According to ML-HSE, the point defect V_Sb in BiSb7Te12 (space group #12) (remark: further charges may be stable) has a (0/−1) defect level above the top of the valence band of 0.0 eV.

At the ML-HSE level, N on O's site in Ca3Ta2O8 (space group Cmce) (remark: further charges may be stable) shows a (0/−1) defect level above the top of the valence band of 2.5 eV.

At the ML-DD-RSH-CAM level, the point defect V_O in BaLu2Te2Mo2O15 (space group #22) (remark: further charges may be stable) shows a (0/−1) defect level above the top of the valence band of 4.2 eV.

At the ML-HSE level, P vacancy in CsGaP (space group C2/m) (remark: further charges may be stable) shows a (0/−1) defect level above the top of the valence band of 0.8 eV.

At the ML-r2SCAN+rVV10 with HSE06 band edges level, the point defect P_S in Ag2In2Te3S (space group #5) (remark: further charges may be stable) shows a (0/−1) defect level above the top of the valence band of 0.3 eV.

At the ML-HSE level, substitutional samarium on the palladium site in Pd(NO3)2 (space group P21/c, #14) (remark: further charges may be stable; 4f levels left out) shows a (0/−1) defect level above the top of the valence band of 2.7 eV.

At the ML-HSE level, the point defect W_Nb in Sr2NbN3 (space group #152) (remark: further charges may be stable) shows a (0/−1) defect level above the top of the valence band of 3.1 eV.

According to ML-DD-RSH-CAM, the point defect V_S in MnCuSF (space group #129) (remark: further charges may be stable) has a (0/−1) defect level above the top of the valence band of 2.7 eV.

According to ML-HSE, Al on Si's site in Si2SeS3 (space group Cm) (remark: further charges may be stable) has a (0/−1) defect level above the top of the valence band of 0.8 eV.

According to ML-r2SCAN with HSE06 band edges, the point defect Al_Ti in CaSc2TiO6 (space group #146) (remark: further charges may be stable) has a (0/−1) defect level above the top of the valence band of 1.2 eV.

According to ML-HSE, the point defect O_P in MgSiP2 (space group #33) (remark: further charges may be stable) has a (0/−1) defect level above the top of the valence band of 1.5 eV.

According to ML-r2SCAN with HSE06 band edges, interstitial N in Mg3ScN3 (space group R-3m) (remark: further charges may be stable) has a (0/−1) defect level above the top of the valence band of 1.5 eV.